Properties predicted by machine learning for real and hypothetical materials.

With ML-r2SCAN+rVV10 with HSE06 band edges, we obtain for the ruthenium(101̄1)/1L palladium diselenide junction (remark: this method failed a lab check) a φ_Bn of 1.14 eV. Calculations on monolayer ZrS3 on Rh(110) with ML-r2SCAN+rVV10 with HSE06 band edges (remark: this method failed a lab check) yield a φ_Bn of 0.37 eV. With ML-r2SCAN+rVV10 with HSE06 band edges, we obtain for monolayer h-BN on Hf(10-10) (remark: this method failed a lab check) a φ_Bn of 1.85 eV. With ML-r2SCAN+rVV10 with HSE06 band edges, we obtain for the tantalum carbide (100)/1L antimonene junction (remark: this method failed a lab check) a φ_Bn of 0.45 eV. Calculations on the rhodium ditelluride/1L palladium diselenide junction with ML-r2SCAN+rVV10 with HSE06 band edges (remark: this method failed a lab check) yield a φ_Bn of 1.22 eV. With ML-r2SCAN+rVV10 with HSE06 band edges, we obtain for the copper(110)/1L tin monoxide junction (remark: this method failed a lab check) a φ_Bn of 1.64 eV. Calculations on monolayer BiOI on TiTe2 with ML-r2SCAN+rVV10 with HSE06 band edges (remark: this method failed a lab check) yield a φ_Bn of 0.18 eV. With ML-r2SCAN+rVV10 with HSE06 band edges, we obtain for monolayer SnO on Ir(110) (remark: this method failed a lab check) a φ_Bn of 2.10 eV. Calculations on monolayer HfS2 on Al(111) with ML-r2SCAN+rVV10 with HSE06 band edges (remark: this method failed a lab check) yield a φ_Bn of 0.28 eV. With ML-r2SCAN+rVV10 with HSE06 band edges, we obtain for the zirconium silicon telluride/1L tin selenide junction (remark: this method failed a lab check) a φ_Bn of 1.42 eV. With ML-r2SCAN+rVV10 with HSE06 band edges, we obtain for the nickel disilicide (111)/1L molybdenum disulfide junction (remark: this method failed a lab check) a φ_Bn of 0.50 eV. With ML-r2SCAN+rVV10 with HSE06 band edges, we obtain for monolayer WSSe (S side down) on HfTe2 (remark: this method failed a lab check) a φ_Bn of 0.84 eV. With ML-r2SCAN+rVV10 with HSE06 band edges, we obtain for the HfSiS/1L molybdenum disulfide junction (remark: this method failed a lab check) a φ_Bn of 0.66 eV. With ML-r2SCAN+rVV10 with HSE06 band edges, we obtain for the zirconium silicon telluride/1L bismuth oxyiodide junction (remark: this method failed a lab check) a φ_Bn of 0.10 eV. Calculations on monolayer h-BN on Sb(0001) with ML-r2SCAN+rVV10 with HSE06 band edges (remark: this method failed a lab check) yield a φ_Bn of 3.09 eV. Calculations on the zirconium silicon telluride/1L h-BN junction with ML-r2SCAN+rVV10 with HSE06 band edges (remark: this method failed a lab check) yield a φ_Bn of 3.74 eV. Calculations on monolayer SnO on TiTe2 with ML-r2SCAN+rVV10 with HSE06 band edges (remark: this method failed a lab check) yield a φ_Bn of 2.67 eV. Calculations on monolayer arsenene on Sn(101) with ML-r2SCAN+rVV10 with HSE06 band edges (remark: this method failed a lab check) yield a φ_Bn of 0.70 eV. With ML-r2SCAN+rVV10 with HSE06 band edges, we obtain for the osmium(0001)/1L tin diselenide junction (remark: this method failed a lab check) a φ_Bn of 0.32 eV. With ML-r2SCAN+rVV10 with HSE06 band edges, we obtain for the hafnium nitride (100)/1L tin monosulfide junction (remark: this method failed a lab check) a φ_Bn of 0.52 eV. Calculations on the zirconium silicon selenide/1L tin selenide junction with ML-r2SCAN+rVV10 with HSE06 band edges (remark: this method failed a lab check) yield a φ_Bn of 1.40 eV. With ML-r2SCAN+rVV10 with HSE06 band edges, we obtain for monolayer GaS on HfSiS (remark: this method failed a lab check) a φ_Bn of 1.19 eV. With ML-r2SCAN+rVV10 with HSE06 band edges, we obtain for the scandium(0001)/1L MoSSe (Se side down) junction (remark: this method failed a lab check) a φ_Bn of 0.68 eV. With ML-r2SCAN+rVV10 with HSE06 band edges, we obtain for the ruthenium(112̄0)/1L lead iodide junction (remark: this method failed a lab check) a φ_Bn of 0.65 eV.